These calculated values have been blurred a little, so none is exact.

The entry for a (10-13) grain boundary in Ru with S in hole 1 records the approximate HSE06 (Ansatz, on a learned potential's structure, mesh ang: 24) segregation energy per defect as -0.64 eV.
Within the approximate DFT (r2SCAN) approximation, the migration barrier (in all three dimensions) for Na diffusing interstitially in Y$_2$O$_3$ (Ia$\bar{3}$, cubic, bixbyite, singly positive) takes the value about 1.32 eV.
We report the approximate PBE0 binding energy (positive if they attract) (N_O(-1) + Li_i(+1) → N_O–Li_i(0)) for the (N$_{O}$–Li$_{i}$) defect complex in monoclinic Ga$_2$O$_3$ as 0.7 eV.
For reference, the approximate PBE0 transition level above valence band (+2/+1) for the (Al$_{Zr}$–V$_{O}$) defect complex in monoclinic ZrO$_2$ (P2$_1$/c, monoclinic) is 0.93 eV.
The value we adopt for the approximate DFT (r2SCAN) transition level above valence band (0/-2) of the (O$_{i}$–O$_{i}$) defect complex in monoclinic ZrO$_2$ (P2$_1$/c, monoclinic) (remark: O_i–O_i(0) is lower with its parts further apart) is 1.52 eV.
If you need the free energy of segregation to grain boundaries for the Cd impurity in HCP Co at T = 400 K, approximate DFT (r2SCAN) gives -0.67 eV.
The approximate r²SCAN (Ansatz, on VASP's structure, spin orbit: False) data give the segregation energy from the bulk for a-Ti$_{0.50}$Si$_{0.50}$/Si (wide contact sample 1, dopant: Sb_Si, plane 5, site 8, NN: 4 Si) as -0.4 eV.
Property: electron barrier; system: niobium(110) on a calcium oxide (001) substrate; approximate r²SCAN+rVV10 with HSE06 band edges value: 0.89 eV.
Based on approximate hybrid DFT (HSE06), the metastable transition level below conduction band (+2/+1) for the (Ti$_{In}$–V$_{O}$) defect complex in bixbyite In$_2$O$_3$ is estimated at 0.57 eV.
In the approximate hybrid DFT (HSE06) description of the fluorine interstitial at the interface between In$_{0.5}$Ga$_{0.5}$P and the GaAs(001) substrate (1.56×10¹⁴/cm²), the segregation energy (from the interior of GaAs) is -0.26 eV.
In approximate DFT (r2SCAN), the segregation energy per defect associated with a Σ19(116) grain boundary in Cu with S in hole 1 and S for its roomy atom and its tight atom taken out is about -0.51 eV.
If approximate hybrid DFT (HSE06) is used for the (V$_{Ga}$–H$_{i}$) defect complex in GaSb, the resulting binding energy (positive if they attract) (between neutral defects) is 1.98 eV.
With the approximate hybrid DFT (HSE06) functional, the migration barrier (within the (0 0 1) plane) for Cr diffusing interstitially in SiC (P6$_3$mc, hexagonal, 4H, singly positive, unpaired electrons: 1) (remark: If the spin changes on the way, to 3 unpaired electrons, the barrier in r2SCAN could be as low as 3.01 eV; If the spin changes on the way, to 3 unpaired electrons, the barrier in HSE06 could be as low as 3.01 eV; If the spin changes on the way, to 5 unpaired electrons, the barrier in r2SCAN in the smaller cell could be as low as 3.12 eV) works out to 3.49 eV.
What does approximate hybrid DFT (HSE06) give for the migration barrier (within the (0 0 1) plane) of He diffusing interstitially in SnO (P4/nmm, tetragonal, tetragonal, net charge 0)? about 0.77 eV.
The approximate DFT (r2SCAN) result for the transition level above valence band (+1/-1) of the (Si$_{Ge}$–H$_{i}$) defect complex in Ge is about -0.23 eV.
